Estimated by a model fitted to DFT

With ML-estimated r2SCAN+rVV10, we obtain for defect chalcopyrite ZnIn$_2$Se$_4$ (001) on tetragonal Pb$_2$ZrTiO$_6$ (110) [perovskite (100)] an ideal work of separation of 1 J/m^2.
With ML-estimated r2SCAN+rVV10, we obtain for I-4 Ni3P(110) on P4/mmm TaRu(101) an ideal work of separation of 3.85 J/m^2.
Calculations on cubic BaNbO$_3$ (100) on cubic SrZrO$_3$ (100) with ML-estimated r2SCAN+rVV10 (remark: this method failed a lab check: work of separation) yield an ideal work of separation of 3.03 J/m^2.
With ML-estimated r2SCAN+rVV10, we obtain for tetragonal Nb$_3$B$_2$ (100) on tetragonal Ti$_4$O$_5$ (100) an ideal work of separation of 3.12 J/m^2.
With ML-estimated r2SCAN+rVV10, we obtain for P63/mmc Pm(0001) on P63/mmc Na3P(10-10) (remark: this method failed a lab check: work of separation) an ideal work of separation of 1.02 J/m^2.
With ML-estimated r2SCAN+rVV10, we obtain for orthorhombic NbB (111) on D88 Ti$_5$Si$_3$ (10-11) an ideal work of separation of 4.64 J/m^2.
With ML-estimated r2SCAN+rVV10, we obtain for hcp Er (10-11) on body-centered cubic Mo (100) an ideal work of separation of 3.71 J/m^2.
With ML-estimated r2SCAN+rVV10, we obtain for face-centered cubic Pd (110) on cubic Rb$_2$Te (110) (remark: this method failed a lab check: work of separation) an ideal work of separation of 1.25 J/m^2.